Surrogate-model predictions

Within surrogate HSE06, a nearest-neighbor pair of a Cl interstitial and substitutional S on the N sublattice in wurtzite AlN (remark: shallow levels aren't counted) is found to have an energy of the +2/+1 transition above the valence band top of 2.52 eV. Ge on Si's site next to Li on Si's site in α-quartz SiO2 was studied in ML-HSE06 (remark: shallow levels aren't counted), where its 0/-1 transition level relative to the CBM (downward) equals 5.55 eV. P(Zn) diffusing via V(Zn) in the -1 charge state in ZnSe [F-43m] (zinc-blende) was studied in surrogate HSE06, where its rate-limiting migration barrier equals 1.96 eV. Within ML-predicted HSE06, Al on Ga's site next to interstitial Fe in wurtzite GaN [P63mc] is found to have a complex binding energy for total charge +3 of -0.04 eV. A Cr interstitial beside Hf at an Al site in θ-Al2O3 was studied in ML-estimated HSE06, where its fixed-charge binding energy for Hf_Al(+1) + Cr_i(0) → Hf_Al–Cr_i(+1) equals 0.72 eV. Within ML-predicted HSE06, a complex of a F_As substitution and an As vacancy in zinc-blende GaAs is found to have a binding energy of the pair in charge state +3 of 0.13 eV. Vacancy-mediated As_O (V_O partner) in the -1 charge state in hafnon, HfSiO4 was studied in ML-estimated HSE06, where its hopping barrier for long-range diffusion equals 4.07 eV. The -1 state of interstitially diffusing Sb in Si3N4 [P63/m] (β-phase) was studied in estimated HSE06, where its diffusion barrier equals 0.35 eV. Within surrogate HSE06, Ag on Ge's site next to Sr on Ge's site in rutile GeO2 is found to have a binding energy (positive if they attract) (Ag_Ge(0) + Sr_Ge(0) → Ag_Ge–Sr_Ge(0)) of 1.48 eV. Ta substituting for Be with Be at an interstitial site as its nearest neighbour in bromellite (BeO) was studied in ML-predicted HSE06, where its energy lowering upon pairing, Ta_Be(+3) + Be_i(+2) → Ta_Be–Be_i(+5) equals -3.27 eV. Within ML-estimated HSE06, arsenic at a carbon site next to an iron atom at an interstitial site in C [Fd-3m] is found to have a binding energy of the complex formed via As_C(+1) + Fe_i(0) → As_C–Fe_i(+1) of 0.35 eV. As on Zr's site next to interstitial Co in monoclinic ZrO2 was studied in ML-estimated HSE06, where its neutral binding energy equals 2.05 eV. A vacancy of O next to interstitial Na in A-type La2O3 was studied in ML-HSE06 (remark: shallow levels aren't counted), where its energy of the -2/-3 transition above the valence band top equals 5.3 eV. Sc on the Hf sublattice with K occupying one Hf site as its nearest neighbour in monoclinic HfO2 was studied in surrogate HSE06, where its binding energy (positive if they attract) (K_Hf(0) + Sc_Hf(-1) → K_Hf–Sc_Hf(-1)) equals 0.7 eV. The Ga_Si substitutional defect next to As occupying one C site in 4H-SiC [P63mc] was studied in ML-predicted HSE06, where its Fermi-level-dependent binding energy at the conduction band's bottom equals 0.56 eV. Within surrogate HSE06, the Lu-on-Mo substitution directly beside substitutional Ti on the Mo site in 2H-MoS2 (remark: shallow levels aren't counted) is found to have a position of the -2/-3 level above the VBM of 1.19 eV.